# Predictions of a model fitted to DFT for materials that may not exist (not calculations)

crystal & symmetry & case & theory & result \\
\hline
Rb2KHg2F7 & I4/mmm & - & ML-DFT-HSE06 & estimated band gap 2.96 eV \\
RhNaS$_{2}$ (01-15) surface & R-3m & - & ML-DFT-r2SCAN & ionization energy 4.46 eV \\
Sr$_{5}$As$_{2}$OSe & Cmc2$_{1}$ & - & ML-DFT-HSE06 & electronic permittivity 6.15 \\
Na$_{5}$Ba$_{10}$K$_{6}$F$_{3}$ & P2$_{1}$/m & interchange of one Na atom and one K atom, charge: 0 & ML-DFT-r2SCAN & energy to exchange two nearby atoms -0.19 eV \\